The following values are all machine-learning estimates of the named functional's results, rather than calculations or measurements. Some random noise has been added.

For the nearest-neighbour pair of the Sc interstitial and Br at a site normally held by O in rutile TiO2 (remark: all defects neutral), the binding energy expected from ML-estimated HSE06 is -1.0 eV.
The binding energy (drop in energy from two distant neutral defects to one neutral pair) for the Fe-on-Si substitution with the Zr vacancy as its nearest neighbour in ZrSiO4, according to ML-estimated HSE06, is 2.4 eV.
According to ML-estimated HSE06, the binding energy (cost of moving the two defects far apart, all species neutral) for Mn occupying one Zn site and Br on the Se sublattice in adjacent positions in the zinc-blende ZnSe lattice equals 0.66 eV.
This section concerns rutile TiO2 with the Au-on-Ti substitution sitting right next to an extra F atom between lattice sites, whose neutral complex binding energy in ML-estimated HSE06 is 0.5 eV.
For one Li atom in place of a host Mg atom and one H atom in an interstitial position on neighbouring sites in rock-salt MgO, the pairing energy (isolated neutral defects minus neutral pair, positive if bound) expected from ML-estimated HSE06 is 5.5 eV.
Property: pair binding energy; system: the nearest-neighbour configuration of the V_O defect and substitutional S on the O site in BeO (remark: all defects neutral); ML-estimated HSE06 value: about 0.5 eV.
In ML-estimated HSE06, the pair dissociation energy (energy needed to split the neutral pair into isolated neutral defects) associated with the first-neighbour pair formed by interstitial Hf and one N atom in an interstitial position in wurtzite ZnO is 4.6 eV.
We consider a complex of the Au interstitial and one Bi atom in place of a host O atom at nearest-neighbour separation in zircon, ZrSiO4 (remark: all defects neutral), for which the ML-estimated HSE06 defect-pair binding energy is 1.3 eV.
Note on a pair of adjacent defects in bixbyite In2O3 comprising one Cu atom in place of a host In atom and substitutional Fe on the In site (remark: all defects neutral): binding energy with ML-estimated HSE06 is 0.11 eV.
When a single Cr atom replacing W and a vacancy on the W sublattice in adjacent positions in the monolayer WS2 lattice (remark: all defects neutral) is treated with ML-estimated HSE06, the defect-pair binding energy is about 0.38 eV.
Note on a single Ag atom replacing Si and interstitial Zn on neighbouring sites in zircon, ZrSiO4: binding energy (drop in energy from two distant neutral defects to one neutral pair) with ML-estimated HSE06 is 6.43 eV.
We consider the 1NN complex of Si at a site normally held by Ga with one Sc atom in an interstitial position in zinc-blende GaSb, for which the ML-estimated HSE06 pair stabilization energy (energy saved by combining two neutral defects into a neutral complex) is 0.04 eV.
Our ML-estimated HSE06 estimate of the binding energy (neutral pair relative to its separate neutral parts, positive if bound) for the first-neighbour pair formed by an interstitial Ta atom and interstitial Al in orthorhombic Si2N2O is 2.5 eV.
This section concerns a defect pair in litharge-type SnO with N on the O sublattice next to an interstitial B atom, whose pair stabilization energy (energy saved by combining two neutral defects into a neutral complex) in ML-estimated HSE06 is 1.3 eV.
